Mn2CaS4 (manganese calcium sulfide) [P4122] was studied in ML-DFT-r2SCAN, where its conduction-band effective mass equals 1.18 m0.

Sn(CO3)2 [Pa-3] was studied in ML-DFT-r2SCAN, where its conduction-band effective mass equals 0.72 m0.

RbGaGeAs4 [Pnma] was studied in ML-r²SCAN+rVV10, where its conduction-band effective mass equals 0.32 m0.

Within ML-DFT-r2SCAN, dicalcium silicate [R-3] is found to have a conduction-band effective mass of 0.53 m0.

Within ML-DFT-r2SCAN, La4Cu4O4TeS3 [P4mm] is found to have a conduction-band effective mass of 0.72 m0.

CsAlGaCo2F10 [P2] was studied in ML-r²SCAN+U, where its conduction-band effective mass equals 21.5 m0.

Within ML-r²SCAN+rVV10, Rb6Sc3Cr2SbO12 [C2/m] is found to have a conduction-band effective mass of 4.2 m0.

Within ML-r²SCAN+U+rVV10, K2TcI4Cl2 [C2/m] is found to have a conduction-band effective mass of 4.5 m0.

Ba3Sb2 [Pnma] was studied in ML-r²SCAN+rVV10, where its conduction-band effective mass equals 0.57 m0.

Within ML-DFT-r2SCAN, MgZnSn2As4 (magnesium zinc tin arsenide) [I-4] is found to have a conduction-band effective mass of 0.065 m0.

MgZnS2 (magnesium zinc sulfide) [P41212] was studied in ML-r²SCAN+rVV10, where its conduction-band effective mass equals 0.257 m0.

La2H2I2BrCl [I4cm] was studied in ML-r²SCAN+rVV10, where its conduction-band effective mass equals 3.2 m0.

Ba5Sr5Ti4N12 (barium strontium titanium nitride) [P-1] was studied in ML-DFT-r2SCAN, where its conduction-band effective mass equals 1.03 m0.

Within ML-r²SCAN+rVV10, Ag4CeY3Se8 (silver cerium yttrium selenide) [R-3m] is found to have a conduction-band effective mass of 2.24 m0.

Mg12Al2Hg4Te15S4 [Cmc21] was studied in ML-r²SCAN, without spin-orbit coupling, over all directions, where its conduction-band effective mass equals 0.243 m0.

C12H8SrI2N4O [P21] was studied in ML-r²SCAN+rVV10, where its conduction-band effective mass equals 5.7 m0.